Estimated by a model fitted to DFT

Compound & Functional & Remark & Interface separation energy [J/m²] \\
\hline
P4/mmm FePt(001) on Pbcm CaNb2O4(100) & estimated r²SCAN+rVV10 & this method failed a lab check: work of separation & 1.6 \\
film of tetragonal HgI$_{2}$ (001) on cubic Sc$_{2}$O$_{3}$ (100) & estimated r²SCAN+rVV10 & - & 0.8 \\